Estimated by a model fitted to DFT

At the ML-predicted r²SCAN+rVV10 level, a ScNi₂(100)/P₂O₅(100) stack (remark: this method failed a lab check: work of separation) shows an ideal work of separation of 0.93 J m⁻². According to ML-predicted r²SCAN+rVV10, a Pd₄Se(001)/Ba₄Sb₂O(001) stack (remark: this method failed a lab check: work of separation) has an ideal work of separation of 2.12 J m⁻². According to ML-predicted r²SCAN+rVV10, a Cu₃Sn(100)/CaSO₄(100) stack (remark: this method failed a lab check: work of separation) has an ideal work of separation of 0.29 J m⁻². At the ML-predicted r²SCAN+rVV10 level, an YSb(100)/BaPd(111) stack shows an ideal work of separation of 1.1 J m⁻². According to ML-predicted r²SCAN+rVV10, an Y₂C(0001)/Bi₂Ru₂O₇(111) stack has an ideal work of separation of 5.47 J m⁻². At the ML-predicted r²SCAN+rVV10 level, a Pd₁₃Te₃(100)/Bi₂OS₂(001) stack (remark: this method failed a lab check: work of separation) shows an ideal work of separation of 1.21 J m⁻². At the ML-predicted r²SCAN+rVV10 level, a ZnAl₂O₄(110)/KF(100) stack shows an ideal work of separation of 0.63 J m⁻². According to ML-predicted r²SCAN+rVV10, Fm-3m Ag(111) on I4/mmm Ca2ZnN2(001) (remark: this method failed a lab check: work of separation) has an ideal work of separation of 0.89 J m⁻². At the ML-predicted r²SCAN+rVV10 level, a Mg(10-10)/Mg₂NF(100) stack (remark: this method failed a lab check: work of separation) shows an ideal work of separation of 0.92 J m⁻². According to ML-predicted r²SCAN+rVV10, P6/mmm LaZn5(0001) on C2/m Pt3Si(11-1) has an ideal work of separation of 3.75 J m⁻². At the ML-predicted r²SCAN+rVV10 level, a ZrW₂(110)/Ca₂Ta₂O₇(110) stack (remark: this method failed a lab check: work of separation) shows an ideal work of separation of 1.84 J m⁻². According to ML-predicted r²SCAN+rVV10, Ba(110) on InTaO4(010) (wolframite structure) (remark: this method failed a lab check: a work of adhesion's change between two substrates) has an ideal work of separation of 2.25 J m⁻². According to ML-predicted r²SCAN+rVV10, P63mc CdSe(11-20) on I-42d CuInTe2(110) has an ideal work of separation of 0.25 J m⁻². At the ML-predicted r²SCAN+rVV10 level, a NaBiO₃(0001)/Zn₂PN₃(100) stack shows an ideal work of separation of 0.74 J m⁻². At the ML-predicted r²SCAN+rVV10 level, CoAl(110) on Ni2Si(210) (Co2Si structure) (remark: this method has passed no lab check, and failed one on pairs that react) shows an ideal work of separation of 3.87 J m⁻². According to ML-predicted r²SCAN+rVV10, a TiH₂(101)/ZrB₂(10-11) stack has an ideal work of separation of 2.66 J m⁻². At the ML-predicted r²SCAN+rVV10 level, a PtGe₂(101)/ScB₂(0001) stack shows an ideal work of separation of 3.5 J m⁻². At the ML-predicted r²SCAN+rVV10 level, a NbP(103)/FePd(001) stack shows an ideal work of separation of 4.07 J m⁻². According to ML-predicted r²SCAN+rVV10, Pna21 ZnGeN2(010) on P21/c TaON(100) has an ideal work of separation of 2.44 J m⁻². At the ML-predicted r²SCAN+rVV10 level, Pm-3m Ni3Si(100) on Cmcm Pd3Te2(010) shows an ideal work of separation of 3.12 J m⁻². At the ML-predicted r²SCAN+rVV10 level, a Tm(0001)/TaB₂(0001) stack shows an ideal work of separation of 4.77 J m⁻². At the ML-predicted r²SCAN+rVV10 level, an AcH₂(110)/LuMg(100) stack shows an ideal work of separation of 1.48 J m⁻². According to ML-predicted r²SCAN+rVV10, a Ni₂Si(101)/YbHg(100) stack has an ideal work of separation of 2.97 J m⁻². At the ML-predicted r²SCAN+rVV10 level, P42/n Hf3Ge(100) on Pm-3n Nb3Au(100) shows an ideal work of separation of 4.47 J m⁻². At the ML-predicted r²SCAN+rVV10 level, a LaNi₂(100)/Ni₃C(11-23) stack shows an ideal work of separation of 3.8 J m⁻². According to ML-predicted r²SCAN+rVV10, Pm-3m TmAu(110) on Fm-3m Co2FeAl(111) has an ideal work of separation of 3.47 J m⁻². At the ML-predicted r²SCAN+rVV10 level, a HfRu(110)/ZrRu(100) stack shows an ideal work of separation of 4.66 J m⁻². According to ML-predicted r²SCAN+rVV10, P6/mmm ScB2(0001) on C2/c SrGa4O7(100) (remark: this method failed a lab check: work of separation) has an ideal work of separation of 3.8 J m⁻². According to ML-predicted r²SCAN+rVV10, a ZrRu(110)/Ni₂Si(101) stack has an ideal work of separation of 4.2 J m⁻². According to ML-predicted r²SCAN+rVV10, Co(0001)/VB(101) (remark: this method has passed no lab check, and failed one on pairs that react) has an ideal work of separation of 4.25 J m⁻². At the ML-predicted r²SCAN+rVV10 level, a Ti(10-11)/TaS₃(10-2) stack shows an ideal work of separation of 3.58 J m⁻². According to ML-predicted r²SCAN+rVV10, a MoSi₂(001)/LaMg₂(100) stack has an ideal work of separation of 2.91 J m⁻².